Surrogate-model predictions

We ran ML-predicted r²SCAN+rVV10 on cubic Laves phase YPt2(100) covered by cubic lanthanum(100) and found that its work of separation (WoS) is 3.03 J/m². We ran ML-predicted r²SCAN+rVV10 on P6/mmm LaZn5(0001) on P-3m1 SrMg2Bi2(10-11) (remark: this method failed a lab check: work of separation) and found that its work of separation (WoS) is 1.16 J/m². When a copper(111) coating on tantalum(V) nitride (110) (pseudobrookite type) is calculated with ML-predicted r²SCAN+rVV10 (remark: this method failed its lab check), the interfacial cleavage energy is 1.54 J/m². When tetragonal ditungsten boride (101) covered by orthorhombic LaRh(010) is calculated with ML-predicted r²SCAN+rVV10, the work of separation (WoS) is 2.82 J/m². We ran ML-predicted r²SCAN+rVV10 on P63/mmc VP(10-10) on Fm-3m Pb(111) and found that its work of separation (WoS) is 1.17 J/m². When hexagonal tungsten diselenide (0001) covered by CsCl-type HoHg(110) is calculated with ML-predicted r²SCAN+rVV10 (remark: this method failed a lab check: work of separation), the work of separation (WoS) is 0.99 J/m². When a tungsten(110) coating on magnesium diboride (10−11) (aluminium diboride type) is calculated with ML-predicted r²SCAN+rVV10 (remark: this method has passed no lab check, and failed one on pairs that react), the interfacial cleavage energy is 4.27 J/m². We ran ML-predicted r²SCAN+rVV10 on cubic rubidium auride (100) covered by tetragonal CuAu(101) (remark: this method failed a lab check: work of separation) and found that its work of separation (WoS) is 1.3 J/m². When monoclinic Ir4Si5(001) covered by marcasite-type copper diselenide (001) is calculated with ML-predicted r²SCAN+rVV10, the work of separation (WoS) is 1.84 J/m². We ran ML-predicted r²SCAN+rVV10 on orthorhombic beryllium silicon nitride (010) covered by CsCl-type NdZn(111) (remark: this method failed a lab check: work of separation) and found that its work of separation (WoS) is 2.11 J/m². We ran ML-predicted r²SCAN+rVV10 on CsCl-type thallium chloride (110) covered by cubic hafnium dodecaboride (110) (remark: this method failed a lab check: work of separation) and found that its work of separation (WoS) is 1.18 J/m². When a lanthanum(111) coating on lanthanum phosphate (001) (monazite type) is calculated with ML-predicted r²SCAN+rVV10 (remark: this method failed a lab check: a work of adhesion's change between two substrates), the interfacial cleavage energy is 1.14 J/m². When layered antiperovskite Na4OI2(001) covered by cubic BaNbO3(100) is calculated with ML-predicted r²SCAN+rVV10 (remark: this method failed a lab check: work of separation), the work of separation (WoS) is 0.41 J/m². We ran ML-predicted r²SCAN+rVV10 on Pm-3n W(100) on Cmc21 Si2N2O(110) (remark: this method failed a lab check: work of separation) and found that its work of separation (WoS) is 3.2 J/m². We ran ML-predicted r²SCAN+rVV10 on P63/mmc Zn(0001) on Pa-3 ZnSe2(100) (remark: this method failed a lab check: work of separation) and found that its work of separation (WoS) is 0.59 J/m². We ran ML-predicted r²SCAN+rVV10 on Pm-3m TmIn3(111) on P63/mmc Sc2O2S(0001) (remark: this method failed a lab check: work of separation) and found that its work of separation (WoS) is 0.74 J/m². We ran ML-predicted r²SCAN+rVV10 on cubic barium fluoride (110) covered by NaCl-type thorium monoselenide (100) (remark: this method failed a lab check: work of separation) and found that its work of separation (WoS) is 0.8 J/m². When orthorhombic Ca3VN3(001) covered by tetragonal copper indium sulfide (110) is calculated with ML-predicted r²SCAN+rVV10, the work of separation (WoS) is 1.41 J/m². We ran ML-predicted r²SCAN+rVV10 on Pm-3n Cr3Si(100) on P63mc MgTe(10-10) (remark: this method failed a lab check: work of separation) and found that its work of separation (WoS) is 1.38 J/m². When a vanadium(110) coating on molybdenum dioxide (−101) (tugarinovite type) is calculated with ML-predicted r²SCAN+rVV10 (remark: this method has passed no lab check, and failed one on pairs that react), the interfacial cleavage energy is 4.62 J/m². When I-42m Cu2CdSiTe4(001) on P4/nmm SnO(001) is calculated with ML-predicted r²SCAN+rVV10, the work of separation (WoS) is 0.4 J/m². When Im-3m W(100) on F-43m ZnTe(100) is calculated with ML-predicted r²SCAN+rVV10 (remark: this method failed a lab check: work of separation), the work of separation (WoS) is 2.21 J/m². We ran ML-predicted r²SCAN+rVV10 on hexagonal carbon(0001) covered by cubic ZrIr3(100) and found that its work of separation (WoS) is 1 J/m². When orthorhombic calcium bromide (100) covered by tetragonal boron arsenate (100) is calculated with ML-predicted r²SCAN+rVV10, the work of separation (WoS) is 0.67 J/m². When P6/mmm BaAg5(11-21) on I4/mcm Ba3SiO5(110) is calculated with ML-predicted r²SCAN+rVV10 (remark: this method failed a lab check: work of separation), the work of separation (WoS) is 1.08 J/m². We ran ML-predicted r²SCAN+rVV10 on an yttrium(0001) coating on Al-terminated lithium aluminate (101) (γ-LiAlO2 type) (remark: this method failed a lab check: a work of adhesion's change between two substrates) and found that its interfacial cleavage energy is 2.54 J/m². When I-4 ZnAl2Te4(100) on Pa-3 RuSe2(100) is calculated with ML-predicted r²SCAN+rVV10, the work of separation (WoS) is 0.63 J/m². When cubic germanium(110) covered by orthorhombic scandium monosilicide (111) is calculated with ML-predicted r²SCAN+rVV10 (remark: this method failed a lab check: work of separation), the work of separation (WoS) is 1.89 J/m². When I-42d AgGaTe2(110) on I-42d AgAlTe2(110) is calculated with ML-predicted r²SCAN+rVV10, the work of separation (WoS) is 0.83 J/m². We ran ML-predicted r²SCAN+rVV10 on hexagonal titanium(10-11) covered by tetragonal Ta3B2(100) and found that its work of separation (WoS) is 4.69 J/m². When trigonal Ho2O2Se(0001) covered by orthorhombic calcium bromide (110) is calculated with ML-predicted r²SCAN+rVV10, the work of separation (WoS) is 0.27 J/m². When trigonal MgO2H2(0001) covered by monoclinic aluminum niobate (001) is calculated with ML-predicted r²SCAN+rVV10, the work of separation (WoS) is 0.52 J/m².